Q: What does ML-r2SCAN give for Ni16GeP5 in P-1, no. 2?
A: The elastic constant C44 is 75.1 GPa.

Q: What does ML-r2SCAN give for Tb4HfSc2Ti4Zn15 in P2_1/m, no. 11?
A: The elastic constant C44 is 51.7 GPa.

Task: estimate the ML-r2SCAN result for La2MnPd3Ga4 in P-4m2, no. 115.
Answer: elastic constant C44 37.2 GPa

Q: What does ML-r2SCAN give for ZnGeSeO6 in P-31c, no. 163?
A: The elastic constant C44 is 44.9 GPa.

Task: estimate the ML-r2SCAN result for Mg3Cr4InMo8 in C2/m, no. 12.
Answer: elastic constant C44 66.2 GPa

Task: estimate the ML-r2SCAN result for Ba3NpPu2O9 in C2/m, no. 12.
Answer: elastic constant C44 50.1 GPa

Q: What does ML-r2SCAN give for Cu2FeInSe4 in I-42m?
A: The elastic constant C44 is 30.1 GPa.

Q: What does ML-r2SCAN+rVV10 give for KRb3Cd2Cl8 in I4/mmm?
A: The elastic constant C44 is 6.5 GPa.

Q: What does ML-r2SCAN+rVV10 give for CuZn2BTe4 in I-42m, no. 121?
A: The elastic constant C44 is 42.3 GPa.

Q: What does ML-r2SCAN give for MnIr6Ga in P4/mmm, no. 123?
A: The elastic constant C44 is 185.5 GPa.

Q: What does ML-r2SCAN give for Y4Ag3Ga in P6/mmm?
A: The elastic constant C44 is 29.1 GPa.

Task: estimate the ML-r2SCAN result for Mg16Se13S3 in P6_3/mmc, no. 194.
Answer: elastic constant C44 40.5 GPa

Q: What does ML-r2SCAN give for GaWPd6 in P4/mmm?
A: The elastic constant C44 is 99.7 GPa.

Q: What does ML-r2SCAN+rVV10 give for P2HAg2ClN2S2 in P21/c?
A: The elastic constant C44 is 12.0 GPa.

Q: What does ML-r2SCAN give for Nb3ZrH7 in Cmcm, no. 63?
A: The elastic constant C44 is 65.5 GPa.

Task: estimate the ML-r2SCAN result for Fe2Te3Se in Pm, no. 6.
Answer: elastic constant C44 30.0 GPa

Q: What does ML-r2SCAN give for K2NaVO4 in Cmc21?
A: The elastic constant C44 is 11.1 GPa.

Q: What does ML-r2SCAN give for SrCaLaSbO6 in P-1?
A: The elastic constant C44 is 63.8 GPa.

Q: What does ML-r2SCAN give for VRh6Ag in P4/mmm, no. 123?
A: The elastic constant C44 is 150.4 GPa.

Q: What does ML-r2SCAN give for Li6In2PtO10 in P1?
A: The elastic constant C44 is 52.9 GPa.

Task: estimate the ML-r2SCAN result for Ti4InC2Sb in P-6m2, no. 187.
Answer: elastic constant C44 87.0 GPa

Task: estimate the ML-r2SCAN result for Mg2Sn3Fe in R-3m, no. 166.
Answer: elastic constant C44 16.5 GPa

Q: What does ML-r2SCAN+rVV10 give for Ti12H14Cl4CuI2N2 in P2_1/c, no. 14?
A: The elastic constant C44 is 20.4 GPa.

Task: estimate the ML-r2SCAN result for Cu3Sb in Cmcm, no. 63.
Answer: elastic constant C44 28.1 GPa